Estimates, from a fitted model

ML-estimated band gap [electronvolts]
TlTbSe4 | 1.2
SrGa2GeSe6 | 2.3
Ba6Gd2Ti4Se17 | 0.66
Pb2Sr2In4O10 | 2.9
Rb2KPS4 | 3.6
Li0.25Ag0.75SbSe2 | 1.1
DyMg6AgSe5S3 | 2.7
Sr2TmVO6 | 2.7
Rb2ZnGe3Se8 | 2.3
BaCV2O8 | 2.7
Ta2GeTe4 | 0.13
BS2N2Cl | 3.0
Sb5O7F | 3.3
AgPbIF | 2.3
RbErHgTe3 | 1.7
Cs0.9Tl0.1YHgS3 | 3.0
BaMn5S6O24 | 5.8
Ca0.5Sr0.5F2 | 10.9
Sr5Ta2Mn0.06Nb1.94O15 | 3.7
Ag2H0.1Cd0.9O4 | 1.6
Mn0.16Sn0.84O2 | 3.2
KIn0.9Zn0.1S3 | 2.6
MnAsS0.09Se2.91 | 1.5
Cu0.5GePb1.75Tb0.8S3.2 | 1.2